Machine-learning estimates for materials that may not exist

Calculations on Ca2MnWO6 (P21/c) with ML-r2SCAN+U and HSE06 yield a strongest infrared line's intensity of 1257 km/mol. With ML-r2SCAN, we obtain for RuInGa2 (Pmn21) a strongest infrared line's intensity of 398 km/mol. With ML-r2SCAN+U and HSE06, we obtain for CaFeTaO5 (C2/c) a strongest infrared line's intensity of 1787 km/mol. With ML-r2SCAN+rVV10 and r2SCAN, we obtain for Sr2MgGe3Te6Se3 (Imm2) a strongest infrared line's intensity of 509 km/mol.